Machine-learning estimates, not calculations

monoclinic zirconia, indium incorporated on the zirconium sublattice adjacent to nickel incorporated on the zirconium sublattice / estimated hybrid DFT (HSE06) / binding energy E_b for In(Zr)⁻ + Ni(Zr)⁻ ⇌ (In(Zr)-Ni(Zr))²⁻ (energy cost of separating the pair) 0.01 eV
monoclinic hafnium oxide [P2₁/c, #14], nitrogen incorporated on the oxygen sublattice adjacent to scandium incorporated on the hafnium sublattice / ML-estimated hybrid DFT (HSE06) / binding energy E_b for N(O)³⁺ + Sc(Hf)⁻ ⇌ (N(O)-Sc(Hf))²⁺ (energy cost of separating the pair) 1.29 eV